{"formula": "Ce2MgAu3Ge4", "sg": "Ama2", "xc": "ML-r2SCAN", "ω_p [eV]": 2.27}
{"formula": "Y₂CoNi₃", "sg": "R3̄m, rhombohedral", "xc": "ML-r2SCAN", "ω_p [eV]": 3.12}
{"formula": "MnRuZn₂", "sg": "I4/mmm, tetragonal", "xc": "ML-r2SCAN", "ω_p [eV]": 5.18}
{"formula": "NiB₂Zn", "sg": "C2/m, monoclinic", "xc": "ML-r2SCAN", "ω_p [eV]": 4.19}
{"formula": "InTa₂Se₄S₂", "sg": "P3m1, trigonal", "xc": "ML-r2SCAN+rVV10", "ω_p [eV]": 1.68}
{"formula": "Rb2Tb10B2IBr15", "sg": "R32", "xc": "ML-r2SCAN+rVV10", "ω_p [eV]": 1.14}
{"formula": "LaCoP", "sg": "I4₁md, tetragonal", "xc": "ML-r2SCAN", "ω_p [eV]": 1.91}
{"formula": "SrMn₂P₄", "sg": "I4/mmm, tetragonal", "xc": "ML-r2SCAN", "ω_p [eV]": 2.55}
{"formula": "In₆NiBi", "sg": "Pm3̄, cubic", "xc": "ML-r2SCAN", "ω_p [eV]": 5.24}
{"formula": "Ag₇MgBi₂Te₂", "sg": "I4/mmm, tetragonal", "xc": "ML-r2SCAN", "ω_p [eV]": 4.54}
{"formula": "Y2CoV3", "sg": "P63/mmc", "xc": "ML-r2SCAN", "ω_p [eV]": 2.13}
{"formula": "Zr₆In₂C₅", "sg": "R3̄m, rhombohedral", "xc": "ML-r2SCAN", "r2SCAN plasma frequency [eV]": 3.29}
{"formula": "Ca₃Cu₃Zn", "sg": "Cmcm, orthorhombic", "xc": "ML-r2SCAN, from the Fermi surface", "directionally averaged Drude plasma energy [eV]": 3.73}
{"formula": "CPt₄Cu₂", "sg": "P3̄m1, trigonal", "xc": "ML-r2SCAN", "ω_p [eV]": 5.46}
{"formula": "InGa₆Sn", "sg": "Amm2, orthorhombic", "xc": "ML-r2SCAN", "ω_p [eV]": 8.89}
{"formula": "Ti₅TlAs", "sg": "P4/mmm, tetragonal", "xc": "ML-r2SCAN", "ω_p [eV]": 1.92}